Machine-learning estimates, not calculations

At the estimated HSE06 hybrid DFT level, Na replacing Zr next to Sc replacing Zr in monoclinic ZrO2 (remark: shallow levels aren't counted) shows a (-/2-) charge transition level below the CBM of 3.99 eV.

According to ML-predicted HSE06 hybrid DFT, substitutional Bi next to the O interstitial in diamond (C) has a pair binding energy for Fermi level at the valence band maximum (positive if bound) of 0.85 eV.

According to ML-predicted HSE06 hybrid DFT, F replacing O next to Lu replacing Hf in polar orthorhombic HfO2 (space group Pca2_1) has a pair binding energy for F_O′ + Lu_Hf′ ⇌ (F_O–Lu_Hf)′′ (positive if bound) of 0.22 eV.

According to estimated HSE06 hybrid DFT, K replacing Si next to P replacing Si in 3C-SiC has a pair binding energy for neutral defects (positive if bound) of 2.29 eV.

At the ML-predicted HSE06 hybrid DFT level, Ca replacing Al next to an O self-interstitial in corundum (Al2O3) shows a pair binding energy for Ca_Al^• + O_i^• ⇌ (Ca_Al–O_i)^•• (positive if bound) of 0.97 eV.

At the ML-predicted HSE06 hybrid DFT level, Li replacing Sn next to the H interstitial in rutile SnO2 (remark: shallow levels aren't counted) shows a (2+/+) charge transition level above the VBM of 0.12 eV.

According to ML-HSE06 hybrid DFT, the C interstitial next to the Co interstitial in cubic Sc2O3 (space group Ia-3) has a pair binding energy for C_i^× + Co_i^• ⇌ (C_i–Co_i)^• (positive if bound) of 0.81 eV.

At the surrogate HSE06 hybrid DFT level, Y on La's site next to interstitial Ni in hexagonal La2O3 (space group P-3m1) shows a pair binding energy for Y_La^× + Ni_i′′ ⇌ (Y_La–Ni_i)′′ (positive if bound) of 0.34 eV.

According to ML-estimated HSE06 hybrid DFT, Sc replacing Ca next to the K interstitial in calcium fluoride CaF2 (space group Fm-3m) has a pair binding energy for Sc_Ca^• + K_i^• ⇌ (Sc_Ca–K_i)^•• (positive if bound) of -0.22 eV.

At the estimated HSE06 hybrid DFT level, As replacing O next to the Fe interstitial in α-quartz SiO2 shows a pair binding energy for neutral defects (positive if bound) of 2.51 eV.

At the ML-estimated HSE06 hybrid DFT level, Sc replacing Si next to a Si vacancy in sinoite (Si2N2O) shows a pair binding energy for Fermi level in the middle of the gap (positive if bound) of -0.22 eV.

According to ML-HSE06 hybrid DFT, migration of the Ta interstitial in titanium oxide TiO2 (space group P4_2/mnm) (rutile, q = +2) has a migration barrier of 1.99 eV.

According to estimated HSE06 hybrid DFT, Zn replacing B next to Zr replacing B in BN (space group F-43m) has a pair binding energy for Fermi level in the middle of the gap (positive if bound) of 0.81 eV.

At the ML-predicted HSE06 hybrid DFT level, Cd replacing Zr next to the H interstitial in hafnium zirconium oxide HfZrO4 (space group Pc) (ordered alloy structure) (remark: shallow levels aren't counted) shows a (2+/+) charge transition level below the CBM of 5.2 eV.

According to ML-HSE06 hybrid DFT, B on Ga's site next to Zn on Ga's site in β-Ga2O3 (space group C2/m) (remark: shallow levels aren't counted) has a (+/0) charge transition level above the VBM of 0.77 eV.

According to ML-predicted HSE06 hybrid DFT, Hf on Cd's site next to Li on Cd's site in zinc-blende CdTe (space group F-43m) has a pair binding energy for Fermi level in the middle of the gap (positive if bound) of 0.58 eV.

According to estimated HSE06 hybrid DFT, C replacing Si next to O on the Hf site in HfSiO4 (space group I4_1/amd) has a pair binding energy for neutral defects (positive if bound) of 1.26 eV.

According to ML-HSE06 hybrid DFT, N replacing O next to S replacing O in wurtzite ZnO has a pair binding energy for N_O^••• + S_O^× ⇌ (N_O–S_O)^••• (positive if bound) of 0.7 eV.

At the ML-predicted HSE06 hybrid DFT level, C replacing N next to Se replacing N in wurtzite AlN (space group P6_3mc) shows a pair binding energy for C_N^• + Se_N^• ⇌ (C_N–Se_N)^•• (positive if bound) of 0.41 eV.

According to estimated HSE06 hybrid DFT, Si on the N site next to Te replacing N in β-Si3N4 (remark: shallow levels aren't counted) has a (2+/0) charge transition level above the VBM of 2.7 eV.

At the ML-predicted HSE06 hybrid DFT level, migration of the Zn interstitial in indium gallium arsenide InGaAs2 (space group P-4m2) (ordered zinc-blende, q = 0) shows a migration barrier of 0.54 eV.

At the ML-estimated r2SCAN meta-GGA level, migration of the H interstitial in nickel silicide NiSi2 (space group Fm-3m) (fluorite-type) shows a migration barrier of 0.6 eV.

According to ML-predicted HSE06 hybrid DFT, Mg replacing Ti next to Sb replacing Ti in antiferrodistortive SrTiO3 has a pair binding energy for Mg_Ti′′ + Sb_Ti^• ⇌ (Mg_Ti–Sb_Ti)′ (positive if bound) of 0.03 eV.

According to ML-predicted HSE06 hybrid DFT, P on S's site next to Zr on Mo's site in 2H-MoS2 (space group P63/mmc) (remark: shallow levels aren't counted) has a (-/2-) charge transition level above the VBM of 0.4 eV.